Estimated by a model fitted to DFT

formula	functional	separation work [J m-2]
film of tetragonal K₂UO₄(001) on tetragonal MgF₂(100)	ML-estimated r²SCAN+rVV10	0.28
film of hexagonal TaGe₂(10-10) on tetragonal TiGa₃(101)	ML-estimated r²SCAN+rVV10	2.95